Properties predicted by machine learning:

ML-r2SCAN with HSE06's shift run on a-As₂₆Te₄₉Se₂₅ (at.%) (remark: a learned potential made the glass; this method failed a lab check) finished: predicted Tauc optical gap = 0.81 eV
ML-r2SCAN with HSE06's shift run on a-In₁₆Sb₇₆Te₈ (at.%) (remark: a learned potential made the glass; this method failed a lab check) finished: predicted Tauc optical gap = 0.27 eV
ML-r2SCAN with HSE06's shift run on a-Ge₂₂Sb₇₈ (at.%) (remark: a learned potential made the glass; this method failed a lab check) finished: predicted Tauc optical gap = 0.29 eV
ML-r2SCAN with HSE06's shift run on a-Hf₄₈Se₁₂S₄₀ (at.%) (remark: a learned potential made the glass; this method failed a lab check) finished: predicted Tauc optical gap = 2.87 eV
ML-r2SCAN with HSE06's shift run on amorphous B45Sc28S27 oxide (remark: a learned potential made the glass; this method failed a lab check) finished: predicted Tauc optical gap = 6.14 eV
ML-r2SCAN with HSE06's shift run on a-Na₂O–SiO₂–BaO–Al₂O₃ (25.5 mol% Na₂O, 35.3 mol% SiO₂, 34 mol% BaO, 5.2 mol% Al₂O₃) (remark: a learned potential made the glass; this method failed a lab check) finished: predicted Tauc optical gap = 4.90 eV
ML-r2SCAN with HSE06's shift run on amorphous Si88Nb12 oxide (remark: a learned potential made the glass; this method failed a lab check) finished: predicted Tauc optical gap = 5.22 eV
ML-r2SCAN with HSE06's shift run on a-Ta₁₂Si₇₀Te₁₈ (at.%) (remark: a learned potential made the glass; this method failed a lab check) finished: predicted Tauc optical gap = 1.25 eV
ML-r2SCAN with HSE06's shift run on a-Ta₂O₅–Lu₂O₃–Bi₂O₃ (75 mol% Ta₂O₅, 19 mol% Lu₂O₃, 6 mol% Bi₂O₃) (remark: a learned potential made the glass; this method failed a lab check) finished: predicted Tauc optical gap = 4.63 eV
ML-r2SCAN with HSE06's shift run on a-Si₀.₉B₀.₀₅Mg₀.₀₅O₀.₄₉N₀.₉₆ (remark: a learned potential made the glass; this method failed a lab check) finished: predicted Tauc optical gap = 4.84 eV
ML-r2SCAN with HSE06's shift run on a-ZrO₂–Al₂O₃–SiO₂ (93.3 mol% ZrO₂, 2.6 mol% Al₂O₃, 4.1 mol% SiO₂) (remark: a learned potential made the glass; this method failed a lab check) finished: predicted Tauc optical gap = 5.12 eV
ML-r2SCAN with HSE06's shift run on amorphous Si68Ni32 oxynitride with 29% N (remark: a learned potential made the glass; this method failed a lab check) finished: predicted Tauc optical gap = 4.26 eV
ML-r2SCAN with HSE06's shift run on amorphous Ta54Si28Zr18 oxide (remark: a learned potential made the glass; this method failed a lab check) finished: predicted Tauc optical gap = 4.94 eV
ML-r2SCAN with HSE06's shift run on amorphous Sb27Ge5Te68 (remark: a learned potential made the glass; this method failed a lab check) finished: predicted Tauc optical gap = 0.58 eV
ML-r2SCAN with HSE06's shift run on a-Ga₆₆Ge₁₅Te₁₉ (at.%) (remark: a learned potential made the glass; this method failed a lab check) finished: predicted Tauc optical gap = 0.65 eV
ML-r2SCAN with HSE06's shift run on a-Ge₈As₁₇Te₃₅S₄₀ (at.%) (remark: a learned potential made the glass; this method failed a lab check) finished: predicted Tauc optical gap = 1.03 eV